crystal & method & remark & result \\
\hline
Zn$_{x}$Cd$_{1-x}$Se (x = 0.375)/CdSe heterostructure on Zn$_{0.625}$Cd$_{0.375}$Se(001) & ML-HSE06 with spin–orbit coupling & this method failed a lab check & electron barrier from Zn$_{0.375}$Cd$_{0.625}$Se into CdSe -0.24 eV \\
In0.5Ga0.5P/InP on InP(110) & ML-HSE06 with spin–orbit coupling & this method failed a lab check & electron barrier from In$_{0.5}$Ga$_{0.5}$P into InP 0.02 eV \\
Si$_{1-x}$Ge$_{x}$ (x = 0.90625)/Si$_{0.15625}$Ge$_{0.71875}$Sn$_{0.125}$ heterostructure on Si(110) & ML-HSE06 with spin–orbit coupling & this method failed a lab check & electron barrier from Si$_{0.09375}$Ge$_{0.90625}$ into Si$_{0.15625}$Ge$_{0.71875}$Sn$_{0.125}$ -0.25 eV \\
In$_{x}$Ga$_{1-x}$As (x = 0.6875)/MgSe$_{1-x}$Te$_{x}$ (x = 0.6875) heterostructure on Hg$_{0.375}$Cd$_{0.625}$Te(001) & ML-HSE06 with spin–orbit coupling & this method failed a lab check & electron barrier from In$_{0.6875}$Ga$_{0.3125}$As into MgSe$_{0.3125}$Te$_{0.6875}$ 1.72 eV \\
Ge0.9375Sn0.0625/Si0.71875Ge0.28125 on Si(001) & ML-HSE06 with spin–orbit coupling & this method failed a lab check & electron barrier from Ge$_{0.9375}$Sn$_{0.0625}$ into Si$_{0.71875}$Ge$_{0.28125}$ -0.25 eV \\
In0.125Ga0.875As0.125Sb0.875/In0.875Al0.125As0.875Sb0.125 on GaSb(001) & ML-HSE06 with spin–orbit coupling & this method failed a lab check & electron barrier from In$_{0.125}$Ga$_{0.875}$As$_{0.125}$Sb$_{0.875}$ into In$_{0.875}$Al$_{0.125}$As$_{0.875}$Sb$_{0.125}$ -0.51 eV \\
In0.5Ga0.5P/AlAs on AlAs0.625P0.375(110) & ML-HSE06 with spin–orbit coupling & this method failed a lab check & electron barrier from In$_{0.5}$Ga$_{0.5}$P into AlAs -0.22 eV \\
ZnS$_{1-x}$Te$_{x}$ (x = 0.5625)/ZnSe heterostructure on InAs(001) & ML-HSE06 with spin–orbit coupling & this method failed a lab check & electron barrier from ZnS$_{0.4375}$Te$_{0.5625}$ into ZnSe -0.36 eV \\
In$_{0.1875}$Al$_{0.4375}$Ga$_{0.375}$As/In$_{x}$Ga$_{1-x}$As (x = 0.25) heterostructure on Ge(110) & ML-HSE06 with spin–orbit coupling & this method failed a lab check & electron barrier from In$_{0.1875}$Al$_{0.4375}$Ga$_{0.375}$As into In$_{0.25}$Ga$_{0.75}$As -0.42 eV \\
In$_{0.125}$Al$_{0.875}$As$_{0.4375}$P$_{0.5625}$/In$_{0.4375}$Al$_{0.375}$Ga$_{0.1875}$P heterostructure on GaAs$_{0.9375}$P$_{0.0625}$(001) & ML-HSE06 with spin–orbit coupling & this method failed a lab check & electron barrier from In$_{0.125}$Al$_{0.875}$As$_{0.4375}$P$_{0.5625}$ into In$_{0.4375}$Al$_{0.375}$Ga$_{0.1875}$P 0.19 eV \\
In$_{x}$Ga$_{1-x}$As (x = 0.0625)/GaAs$_{1-x}$P$_{x}$ (x = 0.4375) heterostructure on Si$_{0.5}$Ge$_{0.5}$(001) & ML-HSE06 with spin–orbit coupling & this method failed a lab check & electron barrier from In$_{0.0625}$Ga$_{0.9375}$As into GaAs$_{0.5625}$P$_{0.4375}$ 0.32 eV \\
In$_{0.5}$Al$_{0.5}$As$_{0.0625}$P$_{0.9375}$/Al$_{x}$Ga$_{1-x}$As (x = 0.4375) heterostructure on Si(110) & ML-HSE06 with spin–orbit coupling & this method failed a lab check & electron barrier from In$_{0.5}$Al$_{0.5}$As$_{0.0625}$P$_{0.9375}$ into Al$_{0.4375}$Ga$_{0.5625}$As 0.28 eV \\